Estimates, from a fitted model

For each compound: ML-estimated band gap [electron volts]; ML-estimated highest optical phonon frequency [cm⁻¹]
BaAl2SiS6 | 4.05, 604
K2SrSb0.02Ta1.98O7 | 3.79, 835
NiC2WO6 | 2.87, 1526
YSc0.94In0.06Ge2O7 | 5.47, 917
Cu2Zn0.4Cd0.6SnS4 | 1.38, 357
KEuAlTe | 1.04, 245
LiPrNb4O12 | 3.56, 902
SrScZr4N7 | 2.08, 733
Ba(PrSe2)2 (space group I-42d) | 2.11, 204
CaLa4NiO8 | 3.27, 686
Cd0.2Be1.8SeS | 3.67, 622
Sm2MnFeO6 | 1.22, 639
Sm2SiSeO4 | 3.24, 874
GaIn2.98Al0.02Sb4 | 0.29, 235
SrSbS3 | 1.97, 352
K3Zn(BO2)5 | 4.22, 1435